Values estimated by a neural network for known or invented materials (not first-principles results)

Crystal & Space group & Case & Functional & Result \\
\hline
ZrSnPt2Se4S4 & No. 12 & 300 K & ML-r2SCAN+rVV10 & isotopically pure lattice thermal conductivity 16 W/(m K) \\
BiInTe2 & No. 160 & 300 K & ML-r2SCAN+rVV10 & isotopically pure lattice thermal conductivity 0.8 W/(m K) \\
Zn2Al2BiAs3 & C2 & - & ML-r2SCAN meta-GGA & mean lattice thermal conductivity with one isotope of each element at 300 K by the Boltzmann equation in r2SCAN 7 W/(m K) \\
Rb2Zn2S3 & Pc & temperature: 300 & ML-r2SCAN+rVV10 & mean lattice thermal conductivity with one isotope of each element at 300 K by the Boltzmann equation in r2SCAN 0.8 W/(m K) \\
LaSb7O19 & No. 188 & - & ML-r2SCAN meta-GGA & mean lattice thermal conductivity with one isotope of each element at 300 K by the Boltzmann equation in r2SCAN 8 W/(m K) \\
Bi2S3 & No. 12 & 300 K & ML-r2SCAN meta-GGA & isotopically pure lattice thermal conductivity 1.2 W/(m K) \\
GeSiS3 & C2/m & - & ML-r2SCAN+rVV10 & mean lattice thermal conductivity with one isotope of each element at 300 K by the Boltzmann equation in r2SCAN 7 W/(m K) \\
In2La3P3S3 & No. 25 & 300 K & ML-r2SCAN meta-GGA & isotopically pure lattice thermal conductivity 4 W/(m K) \\
Co2SiO3Cl2 & No. 87 & 300 K & ML-r2SCAN meta-GGA & isotopically pure lattice thermal conductivity 2.7 W/(m K) \\
Li3GeS2 & No. 164 & 300 K & ML-r2SCAN+rVV10 & isotopically pure lattice thermal conductivity 2.8 W/(m K) \\
Rb6Li3Nb3Te4S8 & Fddd & at 300 K & ML-r2SCAN+rVV10 & isotopically pure lattice thermal conductivity 0.4 W/(m K) \\
Li2ZnGeSe4 & No. 82 & 300 K & ML-r2SCAN+rVV10 & isotopically pure lattice thermal conductivity 7 W/(m K) \\
AgNaHgGeS4 & No. 82 & temperature: 300 & ML-r2SCAN+rVV10 & mean lattice thermal conductivity with one isotope of each element at 300 K by the Boltzmann equation in r2SCAN 0.4 W/(m K) \\
PrWN3 & No. 161 & temperature: 300 & ML-r2SCAN meta-GGA & mean lattice thermal conductivity with one isotope of each element at 300 K by the Boltzmann equation in r2SCAN 8 W/(m K) \\
Fr2LiCrCl6 & No. 164 & 300 K & ML-r2SCAN+U+rVV10 & isotopically pure lattice thermal conductivity 1.0 W/(m K) \\
Y3RuO6 & No. 148 & - & ML-r2SCAN meta-GGA & mean lattice thermal conductivity with one isotope of each element at 300 K by the Boltzmann equation in r2SCAN 8 W/(m K) \\